Machine-learning estimates, not calculations

{"compound": "wurtzite AlN", "system": "Fe–Mo defect pair (FeAl–MoAl)", "method": "surrogate HSE06", "binding energy of the complex (energy released on pairing) for Fe_Al⁰ + Mo_Al⁰ ⇌ (Fe_Al–Mo_Al)⁰ [eV]": 0.81}
{"compound": "monoclinic ZrO₂", "system": "Al–Si defect pair (AlZr–SiZr)", "method": "surrogate HSE06", "binding energy of the complex (energy released on pairing) for Al_Zr⁻¹ + Si_Zr⁰ ⇌ (Al_Zr–Si_Zr)⁻¹ [eV]": 0.68}
{"compound": "hexagonal GaN", "system": "O–Be defect pair (O_N–Beᵢ)", "method": "ML-HSE06", "binding energy of the complex (energy released on pairing) for neutral defects [eV]": 0.04}
{"compound": "monoclinic HfO₂", "space_group": "No. 14", "system": "Cd–vacancy defect pair (CdHf–VHf)", "method": "surrogate HSE06", "binding energy of the complex (energy released on pairing) for Fermi level at the host's own trapped hole's level [eV]": 0.2}
{"compound": "ZrHfO₄", "space_group": "No. 7", "system": "Ta–W defect pair (TaHf–WZr), long-range-ordered alloy", "method": "surrogate HSE06", "binding energy of the complex (energy released on pairing) for Ta_Hf⁰ + W_Zr⁻¹ ⇌ (Ta_Hf–W_Zr)⁻¹ [eV]": 0.42}
{"compound": "alpha-Al2O3", "space_group": "R-3c", "system": "W on Al's site next to interstitial N", "method": "ML-HSE06", "binding energy of the complex (energy released on pairing) for W_Al⁺¹ + Nᵢ⁰ ⇌ (W_Al–Nᵢ)⁺¹ [eV]": 1.92}
{"compound": "4H-SiC", "system": "Al–Pd defect pair (AlSi–PdC)", "method": "ML-predicted HSE06", "binding energy of the complex (energy released on pairing) for Al_Si⁻¹ + Pd_C⁻¹ ⇌ (Al_Si–Pd_C)⁻² [eV]": -0.3}